Surrogate-model predictions for known or invented materials (not simulated directly):

Q: What does ML-r2SCAN with HSE06 band edges give for ZrZn2 on a F-terminated diamond (110) substrate (remark: this method failed a lab check)?
A: The electron barrier is 0.6 eV.